Predictions of a model fitted to DFT:

| crystal | symmetry | functional | remark | top optical phonon [cm⁻¹] |
|---|---|---|---|---|
| Hf2Al2SiC2 | P-42m | ML-r²SCAN | without LO-TO splitting | 661 |